Formula  Method  Unrelaxed work of separation [J/m²]
1T-TaS2 contact to Bi2Se3 monolayer  ML-r2SCAN+rVV10  0.27